Surrogate-model predictions for known or invented materials (not simulated directly).

Q: What does ML-r2SCAN give for Si<sub>0.92</sub>Al<sub>0.08</sub>O<sub>1.193</sub>N<sub>0.511</sub> glass (remark: a learned potential made the glass)?
A: The ΔE<sub>f</sub> is -2.26 eV/atom.

Task: estimate the ML-r2SCAN+D3 result for amorphous Si26Ge17Sb6S51 (remark: a learned potential made the glass).
Answer: ΔE<sub>f</sub> -0.36 eV/atom

Task: estimate the ML-r2SCAN result for amorphous Y48Al33Si19 oxide (remark: a learned potential made the glass).
Answer: ΔE<sub>f</sub> -3.42 eV/atom

Q: What does ML-r2SCAN give for amorphous Ta53Si47 oxide (remark: a learned potential made the glass)?
A: The ΔE<sub>f</sub> is -2.93 eV/atom.

Task: estimate the ML-r2SCAN+D3 result for Al<sub>5</sub>As<sub>28</sub>S<sub>67</sub> glass (at.%) (remark: a learned potential made the glass).
Answer: ΔE<sub>f</sub> -0.13 eV/atom

Task: estimate the ML-r2SCAN result for (SiO<sub>2</sub>)<sub>0.758</sub>(La<sub>2</sub>O<sub>3</sub>)<sub>0.242</sub> glass (remark: a learned potential made the glass).
Answer: ΔE<sub>f</sub> -3.26 eV/atom

Task: estimate the ML-r2SCAN result for Si<sub>0.83</sub>Al<sub>0.17</sub>O<sub>0.978</sub>N<sub>0.625</sub> glass (remark: a learned potential made the glass).
Answer: ΔE<sub>f</sub> -2.11 eV/atom

Q: What does ML-r2SCAN give for Si<sub>0.85</sub>Y<sub>0.15</sub>O<sub>1.4</sub>N<sub>0.35</sub> glass (remark: a learned potential made the glass)?
A: The ΔE<sub>f</sub> is -2.59 eV/atom.

Q: What does ML-r2SCAN give for La<sub>0.48</sub>Si<sub>0.33</sub>Ta<sub>0.19</sub>O<sub>1.326</sub>N<sub>0.353</sub> glass (remark: a learned potential made the glass)?
A: The ΔE<sub>f</sub> is -2.92 eV/atom.

Q: What does ML-r2SCAN give for Si<sub>0.56</sub>Mg<sub>0.33</sub>Ta<sub>0.11</sub>O<sub>0.899</sub>N<sub>0.551</sub> glass (remark: a learned potential made the glass)?
A: The ΔE<sub>f</sub> is -2.16 eV/atom.

Task: estimate the ML-r2SCAN result for Si<sub>0.85</sub>Ta<sub>0.15</sub>O<sub>1.433</sub>N<sub>0.428</sub> glass (remark: a learned potential made the glass).
Answer: ΔE<sub>f</sub> -2.39 eV/atom

Task: estimate the ML-r2SCAN result for (Ta<sub>2</sub>O<sub>5</sub>)<sub>0.97</sub>(Al<sub>2</sub>O<sub>3</sub>)<sub>0.03</sub> glass (remark: a learned potential made the glass).
Answer: ΔE<sub>f</sub> -2.80 eV/atom